Estimates from a network trained on simulations for real and hypothetical materials (not calculations).

At the ML-r²SCAN level, amorphous B6C14Co51Ta29 (remark: a learned potential made the glass) shows a density of 11.97 g/cm³.

At the ML-HSEsol level, AuCuIF in Cc (remark: without LO-TO splitting) shows a top optical phonon of 400 cm-1.